Estimates, from a fitted model

Columns: ML-estimated band gap E_g [eV]; ML-estimated energy of formation [eV atom⁻¹]; ML-estimated bulk modulus B [GPa]
Sn2Ga2Te5: 0.64, -0.37, 29.9
Ca2La2Se2O3: 3.3, -3.14, 73
SbAs0.9In0.1Se3: 1.2, -0.21, 29.0
Mg0.06Ca0.94S: 4.5, -2.43, 64
K3Sb0.53As0.47S3: 2.7, -1.13, 18.2
ClF5: 5.0, -0.71, 8.1
KBi3Br2O4: 2.9, -1.42, 39.2
Cu2HgMn0.8Sn0.2Se4 (No. 121): 0.77, -0.38, 62